Crystal & Space group & Functional & Refractive index \\
\hline
CsRbY$_2$O$_4$ & P-1 & ML-HSE06 & 1.82 \\
Ge$_3$C$_2$S$_{10}$ & Cm & ML-r2SCAN and r2SCAN+rVV10 & 2.12 \\
Li$_4$CoMn$_3$(PS$_4$)$_4$ & Pm & ML-HSE06, on the structure from r2SCAN+U, of the electrons alone, at long wavelengths & 2.26 \\
BaMg(TeO$_3$)$_2$ & I-4 & ML-r²SCAN & 1.77 \\